Estimates for ideal, clean interfaces

[estimated r2SCAN+rVV10] R-3m BaTiF6(10-10) on Fm-3m LuN(100): work of separation W_sep = 0.8 J/m2